These calculated values have been blurred a little, so none is exact.

The approximate HSE06 number for the E_bind for Fermi level at the host's own trapped hole's level (isolated defects minus complex) of the N_{O}-F_{O} complex in hexagonal lanthanum oxide (remark: the host may rearrange around F_O–N_O(+6); F_O–N_O(+6) may not be converged; the host may rearrange around N_O(+7); N_O(+7) may not be converged) is -0.8 eV.
With exchange and correlation described by approximate r²SCAN, the E_bind for (P_{C}-V_{C})[2+] from P_{C}[+] + V_{C}[+] (isolated defects minus complex) for the V_{C}-P_{C} complex in 4H-silicon carbide is 0.09 eV.
Turning to C on N's site next to a vacancy of Al in wurtzite AlN (P63mc) (remark: C_N–v_Al can rearrange into a lower defect; v_Al can rearrange into a lower defect), the approximate HSE06 E_bind for (C_{N}-V_{Al})[3−] from C_{N}[−] + V_{Al}[2−] (isolated defects minus complex) amounts to about 0.1 eV.
Method: approximate HSE06; property: E_bind for (Mg_{Si}-V_{C})[−] from Mg_{Si}[2−] + V_{C}[+] (isolated defects minus complex); structure: the V_{C}-Mg_{Si} complex in 4H-silicon carbide; value: about 2.8 eV.
Estimated E_bind for (N_{O}-H_{i})[0] from N_{O}[−] + H_{i}[+] (isolated defects minus complex) for the H_{i}-N_{O} complex in low quartz (silica) (approximate HSE06): 2.86 eV.
Entry for Ti on Si's site next to interstitial H in beta-Si3N4 (P63/m): approximate HSE06 E_bind for (Ti_{Si}-H_{i})[−] from Ti_{Si}[0] + H_{i}[−] (isolated defects minus complex) = about 0.85 eV.
When the H_{i}-V_{O} complex in low quartz (silica) is treated with approximate HSE06, the E_bind for (V_{O}-H_{i})[+] from V_{O}[0] + H_{i}[+] (isolated defects minus complex) is about 0.8 eV.
The approximate HSE06 E_bind for (P_{N}-V_{N})[0] from P_{N}[0] + V_{N}[0] (isolated defects minus complex) for the V_{N}-P_{N} complex in GaN (gallium nitride) is about 0.7 eV.
Within the approximate HSE06 approximation, the E_bind for EF at the VBM (isolated defects minus complex) for Si on Al's site next to Si on Al's site in rhombohedral LaAlO3 (R-3c) takes the value about -0.5 eV.
The E_bind for (Mg_{Ga}-V_{Ga})[0] from Mg_{Ga}[−] + V_{Ga}[0] + h⁺ (isolated defects minus complex) obtained with approximate HSE06 for the V_{Ga}-Mg_{Ga} complex in GaAs (gallium arsenide) (remark: Mg_Ga–v_Ga(0) can rearrange into a lower defect; the host may rearrange around Mg_Ga–v_Ga(0); Mg_Ga–v_Ga can rearrange into a lower defect; v_Ga can rearrange into a lower defect) is 0.78 eV.
Our approximate HSE06 estimate of the E_bind for (In_{Ga}-V_{Ga})[2−] from In_{Ga}[0] + V_{Ga}[2−] (isolated defects minus complex) for the V_{Ga}-In_{Ga} complex in GaN (gallium nitride) (remark: In_Ga–v_Ga can rearrange into a lower defect) is about -0.13 eV.
For reference, the approximate PBE0 E_bind for (Sn_{Hf}-Zr_{Hf})[0] from Sn_{Hf}[0] + Zr_{Hf}[0] (isolated defects minus complex) for the Zr_{Hf}-Sn_{Hf} complex in monoclinic hafnium oxide is about 0.12 eV.
Checked the approximate r²SCAN E_bind for (C_{O}-Si_{Hf})[2−] from C_{O}[2−] + Si_{Hf}[0] (isolated defects minus complex) for the Si_{Hf}-C_{O} complex in monoclinic hafnium oxide and got 1.16 eV.
The E_bind for (V_{Si}-V_{Si})[0] from V_{Si}[0] + V_{Si}[0] (isolated defects minus complex) obtained with approximate r²SCAN for the V_{Si}-V_{Si} complex in zinc blende SiGe (an ordered alloy) (remark: v_Si–v_Si(0) can rearrange into a lower defect; v_Si–v_Si can rearrange into a lower defect) is 1.40 eV.
